Estimated by a model fitted to DFT

Formula & Theory & Remark & Work of separation W$_{sep}$ [J/m2] \\
\hline
cubic CdS(110) covered by trigonal Ta$_{2}$N(11$\bar{2}$$\bar{1}$) & ML-predicted r2SCAN+rVV10 & this method failed a lab check: work of separation & 2 \\
rhombohedral NiTiO$_{3}$(10$\bar{1}$1) covered by tetragonal Nb$_{5}$Si$_{3}$(100) & ML-predicted r2SCAN+rVV10 & this method failed a lab check: work of separation & 2.7 \\